Estimated by a model fitted to DFT

triclinic HfZrO4 (001) [baddeleyite (001)] on top of Rb2S3 (010)
functional: ML-r2SCAN+rVV10
work of separation: 1 J/m²

Sr3GeO (010) on top of NiSi3P4 (100)
functional: ML-r2SCAN+rVV10
work of separation: 1.4 J/m²

P63/mmc Nb2AlC(0001) on Fd-3m Ge(111)
functional: ML-r2SCAN+rVV10
remark: this method failed a lab check: work of separation
work of separation: 3.3 J/m²

Pm-3m SrMg(110) on P4/nmm NdOCl(001)
functional: ML-r2SCAN+rVV10
remark: this method failed a lab check: work of separation
work of separation: 0.4 J/m²

Co2B (101) on top of Au (110)
functional: ML-r2SCAN+rVV10
work of separation: 2.9 J/m²

WN (10-12) on top of CoB (210)
functional: ML-r2SCAN+rVV10
work of separation: 4.9 J/m²

SnO2 (100) on top of MgAl2Se4 (0001)
functional: ML-r2SCAN+rVV10
work of separation: 0.3 J/m²

Rh2P (100) on top of cubic SrZrO3 (100)
functional: ML-r2SCAN+rVV10
remark: this method failed a lab check: work of separation
work of separation: 2.2 J/m²

Ru5Si3 (110) on top of LaInO3 (100)
functional: ML-r2SCAN+rVV10
remark: this method failed a lab check: work of separation
work of separation: 2.2 J/m²

CuAu (101) on top of Ti8C5 (01-12)
functional: ML-r2SCAN+rVV10
work of separation: 2.8 J/m²

HfB12 (110) on top of Bi4Ge3O12 (110)
functional: ML-r2SCAN+rVV10
remark: this method failed a lab check: work of separation
work of separation: 2.1 J/m²

Hf2Te (001) on top of Bi (01-15)
functional: ML-r2SCAN+rVV10
work of separation: 1 J/m²

Cu3Al (001) on top of TaON (100)
functional: ML-r2SCAN+rVV10
remark: this method failed a lab check: work of separation
work of separation: 1.4 J/m²

Sb(0001) on IrO2(110) (rutile structure)
functional: ML-r2SCAN+rVV10
remark: this method has passed no lab check, and failed one on pairs that react
work of separation: 1.2 J/m²

P6/mmm AlB2(10-11) on Pm-3m ScAl3(100)
functional: ML-r2SCAN+rVV10
work of separation: 2.3 J/m²

Tl (0001)/CaWO4 (112)
functional: ML-r2SCAN+rVV10
remark: this method failed a lab check: a work of adhesion's change between two substrates
work of separation: 0.4 J/m²

LaMg2 (110) on top of TiC (100)
functional: ML-r2SCAN+rVV10
work of separation: 2.1 J/m²

Er (10-11) on top of YPO4 (100)
functional: ML-r2SCAN+rVV10
remark: this method failed a lab check: work of separation
work of separation: 1.7 J/m²

NaHF2 (01-12) on top of RbLuO2 (10-14)
functional: ML-r2SCAN+rVV10
work of separation: 0.6 J/m²

Lu (10-10) on top of SrNbO3 (010)
functional: ML-r2SCAN+rVV10
work of separation: 2.4 J/m²

Au (111) on top of hexagonal Co (0001)
functional: ML-r2SCAN+rVV10
work of separation: 3 J/m²

Fm-3m LaH2(111) on Cmcm ZrSi2(001)
functional: ML-r2SCAN+rVV10
work of separation: 1.9 J/m²

Pt (100) on top of BeTe (110)
functional: ML-r2SCAN+rVV10
remark: this method failed a lab check: work of separation
work of separation: 2.8 J/m²

Im-3m Mo(110) on Pmmn Cu3Al(100)
functional: ML-r2SCAN+rVV10
work of separation: 4.1 J/m²